Pd8Bi10NiZn3Sr6 (Pm, #6) / ML-DFT (r2SCAN) / unscreened plasma energy of free electrons 3.20 eV
Hf6TiN8 (Fm-3m, #225) / ML-DFT (r2SCAN) / unscreened plasma energy of free electrons 5.77 eV
Pb2SrAs2 (R-3m, #166) / ML-DFT (r2SCAN) / unscreened plasma energy of free electrons 1.57 eV
Ir2Pd8Ti (C2/m, #12) / ML-DFT (r2SCAN) / unscreened plasma energy of free electrons 3.57 eV
Ga3PdCu (Pm-3m, #221) / ML-DFT (r2SCAN) / unscreened plasma energy of free electrons 6.79 eV
Pt2RuSc (P4/mmm, #123) / ML-DFT (r2SCAN) / unscreened plasma energy of free electrons 5.73 eV
Ru2CuSc4 (R-3m, #166) / ML-DFT (r2SCAN) / unscreened plasma energy of free electrons 3.13 eV
Nb2VCr12Mo3 (P21/c) / ML-DFT (r2SCAN) / unscreened plasma energy of free electrons 2.87 eV
RuRhTe4 (I-4m2, #119) / ML-DFT (r2SCAN) / unscreened plasma energy of free electrons 2.76 eV
Am8TeBr8O7 (P4/nmm) / ML-r2SCAN+rVV10 / unscreened plasma energy of free electrons 0.93 eV
Pd3Ir7Ca5Ba7 (P4_2/mcm, #132) / ML-DFT (r2SCAN) / unscreened plasma energy of free electrons 1.78 eV
SnAu4Rh4 (I4/mmm, #139) / ML-DFT (r2SCAN) / unscreened plasma energy of free electrons 4.72 eV
TaMg3Zn2 (R-3m, #166) / ML-DFT (r2SCAN) / unscreened plasma energy of free electrons 4.42 eV
Au3Ba2Ge5 (Ibam, #72) / ML-DFT (r2SCAN) / unscreened plasma energy of free electrons 3.54 eV
Al2Ag3La (C2/m, #12) / ML-DFT (r2SCAN) / unscreened plasma energy of free electrons 3.53 eV
In2BaSi2 (Cmcm, #63) / ML-DFT (r2SCAN) / unscreened plasma energy of free electrons 2.50 eV